Neural-network predictions

ML-r²SCAN with HSE06 band edges predicts that H_i in yttrium metaborate (space group Ibam, no. 72) (in the growth regime where the defect forms most readily) (remark: further charges may be stable) has a formation energy with Fermi level in mid gap of 1.88 eV.
ML-r²SCAN+rVV10 with HSE06 band edges gives V_Se in ordered Mg0.5Hg0.5Se (space group P-4m2, no. 115) (in the growth regime where the defect forms most readily) (remark: further charges may be stable) a formation energy with Fermi level in mid gap of 1.46 eV.